# Output of a DFT surrogate for materials that may not exist (not calculations)

[ML-DFT (r2SCAN)] orthorhombic Mg2 O3 (No. 43): maximum longitudinal piezoelectric strain constant = 2.6 pC/N
[ML-DFT (r2SCAN)] orthorhombic Cd1 Se2 Zn1 (No. 31): maximum longitudinal piezoelectric strain constant = 3.7 pC/N
[ML-r2SCAN+U and HSE06] ZrLaMnSnO6 (P1): maximum longitudinal piezoelectric strain constant = 4.2 pC/N
[ML-DFT (r2SCAN)] rhombohedral Bi1 La1 Se3 (No. 161): maximum longitudinal piezoelectric strain constant = 35.8 pC/N